FrTbSe₂ in R-3m, No. 166 | ML-DFT-HSE06 (remark: 4f levels left out) | predicted band gap 2.55 eV
Ag₆ZnS₄ in P6₃mc, No. 186 | ML-DFT-r2SCAN (remark: without LO-TO splitting) | highest phonon wavenumber at q = 0 (without LO–TO splitting) 312 cm-1
In₂SiSn₄Sb₂ in R-3c, No. 167 | ML-r2SCAN+rVV10 | enthalpy of formation 0.06 eV atom⁻¹
a-(Ta₂O₅)₀.₆₇(Nb₂O₅)₀.₁₁₆(TiO₂)₀.₂₁₄ | ML-r2SCAN+rVV10 (remark: a learned potential made the glass) | E 91 GPa
Sr₈Mn₂PdN₈ in C2/m, No. 12 | ML-DFT-r2SCAN | bulk modulus B0 68 GPa
a-Sb₂₈Se₂₄S₄₈ | ML-r2SCAN+rVV10 (remark: a learned potential made the glass) | formation energy -0.08 eV atom⁻¹
CrSb2O6 in P42/mnm | ML-DFT-PBEsol | bulk resistivity at room temperature 30.4 uOhm cm
LaGdBe₃Br₂O₅ in P-42₁m, No. 113 | ML-r2SCAN+rVV10 | enthalpy of formation -3.02 eV atom⁻¹
Pmmn Cu3Ge(001) on P63mc CdSe(0001)A | ML-r2SCAN+rVV10 with HSE06 band edges (remark: this method failed a lab check) | n-type SBH 0.26 eV
ScRh/Si (001) stack, with Sn segregated at the interface | ML-r2SCAN with HSE06 band edges (remark: this method failed a lab check) | n-type SBH 0.28 eV
Rb₈Mg₇Ti₇FeF₄₆ in P-1, No. 2, (010) slab, from the bulk band edges | ML-r2SCAN+U | IP 3.86 eV
Al₂CrSi₆ in P6₂22, No. 180, (0001) slab | an ML model of the study of adsorption in HSE06+D4 (starting from r2SCAN's structures) | HSE06-D4 adsorption energy of CO -1.55 eV